Machine-learning estimates, not calculations

crystal, method, remark, W_sep [J m-2]
Sc(0001)/Zr-terminated orthorhombic perovskite-type SrZrO3(010) interface, ML-predicted r²SCAN+rVV10, this method failed a lab check: a work of adhesion's change between two substrates, 1.85
film of MgO(100) on SrN6(001), ML-predicted r²SCAN+rVV10, -, 0.49
Ti(0001)/B-type pentoxide-type Nb2O5(100) interface, ML-predicted r²SCAN+rVV10, this method failed a lab check: a work of adhesion's change between two substrates, 4.3
film of LiGa(100) on AcH2(110), ML-predicted r²SCAN+rVV10, -, 1.26
film of ZrGe2(010) on MgCl2(0001), ML-predicted r²SCAN+rVV10, this method failed a lab check: work of separation, 0.25
P6/mmm YGa2(0001) on Fm-3m CoSi2(110), ML-predicted r²SCAN+rVV10, -, 3.1
film of YNi2(100) on Sc4C3(100), ML-predicted r²SCAN+rVV10, this method failed a lab check: work of separation, 3.18
film of CaZnF4(001) on KPrO2(10-14), ML-predicted r²SCAN+rVV10, -, 1.01
film of Ti3Al(0001) on WB2(0001), ML-predicted r²SCAN+rVV10, -, 6.35
Cmcm Nb2B3(010) on Pnma SrZnO2(101), ML-predicted r²SCAN+rVV10, this method failed a lab check: work of separation, 2.58
Cmcm Hf3AlN(010) on Pm-3m HoRh(100), ML-predicted r²SCAN+rVV10, -, 4.84
film of ZrRu(110) on Nd2O2Se(01-11), ML-predicted r²SCAN+rVV10, this method failed a lab check: work of separation, 1.67
film of ScSb(100) on MgSb2O6(001), ML-predicted r²SCAN+rVV10, this method failed a lab check: work of separation, 2.5
film of Au(111) on SrTl(110), ML-predicted r²SCAN+rVV10, -, 2.05
film of TiH2(101) on TiO2(101) (I41/amd), ML-predicted r²SCAN+rVV10, this method failed a lab check: work of separation, 1.17
film of Tl(0001) on La2O2Se(0001), ML-predicted r²SCAN+rVV10, this method failed a lab check: work of separation, 0.48
film of ThO2(110) on NbRuSb(110), ML-predicted r²SCAN+rVV10, -, 1.38
film of β-Co(100) on hexagonal CdSe(10-10), ML-predicted r²SCAN+rVV10, this method failed a lab check: work of separation, 1.5
film of Tc(10-10) on NiSi(001), ML-predicted r²SCAN+rVV10, -, 4.28
Fm-3m Pd(111) on P6/mmm HfB2(0001), ML-predicted r²SCAN+rVV10, -, 5.81
film of Ta2N(0001) on AlF3(0001), ML-predicted r²SCAN+rVV10, this method failed a lab check: work of separation, 1.52
Fm-3m Pt(111) on P-3m1 CaZn2As2(0001), ML-predicted r²SCAN+rVV10, this method failed a lab check: work of separation, 2.21
film of Th(111) on Nb3Al2C(100), ML-predicted r²SCAN+rVV10, -, 3.26
film of NbGa3(001) on NiSb2(010), ML-predicted r²SCAN+rVV10, -, 1.83